Rough figures, taken from calculations and perturbed at random.

The approximate r2SCAN+rVV10 prediction for the ideal work of separation of a film of cubic GeTe(100) on BeO(10-10) is 0.2 J/m².
The approximate r2SCAN+rVV10 ideal work of separation for P213 CoSi(110) on F-43m GaP(110) (remark: this method failed a lab check: work of separation) is 1.26 J/m².
Within the approximate r2SCAN+rVV10 approximation, the ideal work of separation for a film of Co2MnAl(110) on Cu3TaS4(110) (remark: this method failed a lab check: work of separation) takes the value about 1.61 J/m².
In the case of a film of Sr2ZnN2(001) on Ba2CaWO6(110), the ideal work of separation from approximate r2SCAN+rVV10 is 0.9 J/m².
Evaluating the ideal work of separation for Fd-3m MgCu2(100) on Fm-3m LuS(100) with approximate r2SCAN+rVV10 gives about 1.45 J/m².
